Rb2SnBr2Cl4 [I4/mmm] | ML-r2SCAN+rVV10 shifted to the HSE06 gap | onset of direct absorption at 10 per μm 4.49 eV